{"formula": "Mg4Ti2H3NO8", "sg": "P21/c", "xc": "ML-HSE06", "estimated band gap [eV]": 4.68}
{"formula": "Co4UP12", "sg": "Im-3, No. 204", "xc": "ML-HSE06", "estimated band gap [eV]": 0.00}
{"formula": "Li6LaAs3", "sg": "P1, No. 1", "xc": "ML-HSEsol", "estimated band gap [eV]": 1.28}
{"formula": "Ge3Te2S6", "sg": "Cccm, No. 66", "xc": "ML-HSE06", "estimated band gap [eV]": 0.96}
{"formula": "LiCuGa2S4", "sg": "I-4, No. 82", "xc": "ML-HSE06", "estimated band gap [eV]": 2.97}
{"formula": "MgCaTa2Nb2O12", "sg": "Cm", "xc": "ML-HSE06", "estimated band gap [eV]": 4.16}
{"formula": "Ba2ZrAg4Mo6S12", "sg": "R3m, No. 160", "xc": "ML-DD-r²SCANH with spin-orbit coupling", "estimated band gap [eV]": 1.42}
{"formula": "Mg3VSn2Ge4S10", "sg": "P-1, No. 2", "xc": "ML-HSE06", "estimated band gap [eV]": 1.41}
{"formula": "K2ZrSi6O15", "sg": "Cc, No. 9", "xc": "ML-HSE06", "estimated band gap [eV]": 6.83}
{"formula": "RaSrZnWO6", "sg": "P1, No. 1", "xc": "ML-HSE06", "estimated band gap [eV]": 4.59}
{"formula": "Ba8P5At", "sg": "I-4, No. 82", "xc": "ML-HSE06", "estimated band gap [eV]": 1.79}
{"formula": "PdAlIrO6", "sg": "P-31c", "xc": "ML-HSE06", "estimated band gap [eV]": 0.18}
{"formula": "CaHfO", "sg": "P-6m2, No. 187", "xc": "ML-HSE06", "estimated band gap [eV]": 0.00}
{"formula": "Sc3NaSn2O8", "sg": "P-3m1, No. 164", "xc": "ML-HSE06", "estimated band gap [eV]": 3.43}
{"formula": "LiLa(CO3)2", "sg": "R-3, No. 148", "xc": "ML-HSE06", "estimated band gap [eV]": 6.55}
{"formula": "Ba2CuZr3F20", "sg": "P1, No. 1", "xc": "ML-PBE0", "estimated band gap [eV]": 3.85}
{"formula": "Ca3SrIrO6", "sg": "R-3c, No. 167", "xc": "ML-HSE06", "estimated band gap [eV]": 1.31}
{"formula": "Cu(CH3)5F2·CH3", "sg": "P21, No. 4", "xc": "ML-HSE06", "estimated band gap [eV]": 3.91}
{"formula": "YBi6SbS12", "sg": "P21/m", "xc": "an ML model of an optimally tuned hybrid with spin-orbit coupling", "estimated band gap [eV]": 1.32}
{"formula": "LiCoV4O8", "sg": "Imm2, No. 44", "xc": "ML-HSE06", "estimated band gap [eV]": 2.17}
{"formula": "Ba5Sr2Au", "sg": "Cmc21, No. 36", "xc": "ML-HSE06", "estimated band gap [eV]": 0.00}
{"formula": "Sn4SiSe6", "sg": "Cc, No. 9", "xc": "ML-HSE06", "estimated band gap [eV]": 1.45}
{"formula": "ZnIn3AsS4", "sg": "P1, No. 1", "xc": "ML-DD-r²SCANH with spin-orbit coupling", "estimated band gap [eV]": 2.30}
{"formula": "Y2PdAl3", "sg": "P63/mmc, No. 194", "xc": "ML-HSE06", "estimated band gap [eV]": 0.00}
{"formula": "SrSn2F6", "sg": "P-1", "xc": "ML-GW (G0W0 from r²SCAN)", "estimated band gap [eV]": 5.87}
{"formula": "MgAg6GeF8", "sg": "P-43n, No. 218", "xc": "ML-HSE06", "estimated band gap [eV]": 0.15}
{"formula": "CdBeTe2", "sg": "I-42d, No. 122", "xc": "ML-evGW0", "estimated band gap [eV]": 3.18}
{"formula": "ScSbO4", "sg": "P21/c, No. 14", "xc": "an ML model of an optimally tuned hybrid with spin-orbit coupling", "estimated band gap [eV]": 4.93}
{"formula": "Eu4AsPO", "sg": "Pm, No. 6", "xc": "ML-HSE06", "estimated band gap [eV]": 0.33}
{"formula": "BaRu2(P2O7)2", "sg": "P-1, No. 2", "xc": "ML-GW (G0W0 from r²SCAN)", "estimated band gap [eV]": 3.11}
{"formula": "RhAgZn", "sg": "P63/mmc, No. 194", "xc": "ML-HSE06", "estimated band gap [eV]": 0.00}
{"formula": "LiBaN", "sg": "P63/mmc, No. 194", "xc": "ML-HSE06", "estimated band gap [eV]": 1.40}